Compound & Method & Remark & Electron barrier [eV] \\
\hline
Pm-3m LaZn(110)/P42/mnm SnO2(100) interface & ML-r²SCAN+rVV10 with HSE06 band edges & this method failed a lab check & -0.65 \\